# Predictions of a model fitted to DFT for materials that may not exist (not simulated directly)

[ML-DFT-r2SCAN] IrLaSi [P4/nmm], neutral V_{La} defect, La-rich growth conditions: defect formation enthalpy ΔHf = 3.2 eV
[ML-DFT-r2SCAN] MoTa3Ca3N8 [R-3m]: elastic shear modulus = 139 GPa
[ML-DFT-r2SCAN] tantalum diantimonide (TaSb2) [C2/m], neutral V_{Sb} defect, Sb-rich growth conditions: defect formation enthalpy ΔHf = 2.5 eV
[ML-r²SCAN+rVV10 with HSE06 band edges] P-42_1m BaS3 (100)/Pnna GeAsSe (001) heterostructure: VBO (BaS3 − GeAsSe) = 0.3 eV
[ML-r²SCAN+rVV10] LiTaSeS [P63mc], (10-10) surface: E_vac − E_VBM = 3.9 eV
[ML-DFT-r2SCAN] a-SiO2/a-HfO2 interface with Ca–Dy oxide interlayer (cation ratio 75:25) (remark: a learned potential made the glass; this method failed a lab check; the HfO2 is largely crystalline): ΔVt = -0.77 V
[an ML model of a learned potential] amorphous gallium-silicon-sulfur (8 at.% Ga, 39 at.% Si and 53 at.% S): density (d) = 2.2 g/cc
[ML-DFT-r2SCAN] a-SiO2 covered by Co3Hf (remark: a learned potential made the glass; this method failed a lab check): gate electrode EWF = 4.0 eV
[ML-DFT-r2SCAN] CuPt4Sb3 [C2]: ρ(300 K) = 32 μΩ cm
[ML-r²SCAN+rVV10] amorphous La21.6Zr18.4O42N18 (remark: a learned potential made the glass): mass per unit volume = 5.9 g/cc
[ML-r²SCAN+rVV10] MoSe2Br2 homobilayer (remark: this method failed a lab check): work of separation W_sep = 0.24 J m-2
[ML-r²SCAN+rVV10] PtBa2GeN [P-6m2]: plasma energy = 3.7 eV